Surrogate-model predictions

formula  symmetry  system  method  remark  result
α-Al2O3  -  Hf atom occupying an Al site paired with an extra, interstitial Cu atom  ML-HSE06  shallow levels aren't counted  (+3/+2) level measured from the valence band maximum 2.15 eV
monoclinic HfO2  P21/c  complex of an extra, interstitial F atom and a Li interstitial  ML-predicted HSE06  shallow levels aren't counted  ε(+1/0) referenced to the valence band edge 1.04 eV
wurtzite GaN  -  F interstitial beside Ta at a Ga site  ML-estimated HSE06  shallow levels aren't counted  transition level above valence band (+1/0) 2.86 eV
4H-SiC  -  Pt_Si substitutional defect with Mg occupying one Si site as its nearest neighbour  surrogate HSE06  shallow levels aren't counted  +1/0 thermodynamic level (from VBM) 0.31 eV
argutite (GeO2)  -  C on O's site next to P on O's site  estimated HSE06  shallow levels aren't counted  +1/-1 level, VBM-referenced 2.72 eV
β-Si3N4  -  extra, interstitial lithium atom beside substitutional calcium on the silicon sublattice  estimated HSE06  shallow levels aren't counted  transition level for 0/-1 relative to the VBM 1.24 eV
wurtzite AlN  -  Ge_Al-Sr_Al complex  ML-estimated HSE06  shallow levels aren't counted  transition level above valence band (+2/+1) 0.31 eV